{"compound": "amorphous B–La–Nb–O (28.4 at.% B, 5.7 at.% La, 4.2 at.% Nb and 61.7 at.% O)", "method": "ML-r2SCAN", "remark": "a learned potential made the glass", "DC dielectric constant": 8.4}